Machine-learning estimates for known or invented materials.

With ML-r2SCAN meta-GGA, we obtain for ordered V₂Al₀.₅In₀.₅C (P6₃/mmc) an incompressibility of 169 GPa. With ML-r2SCAN meta-GGA, we obtain for the (110) surface of Sc2Nb4Ga3Li3 (Cmcm) a WF of 3.37 eV.